As1 Cd1 K4 P1 [Cm, #8], (0 1 0) facet, from the bulk band edges
functional: ML-HSE
ionization energy: 2.7 eV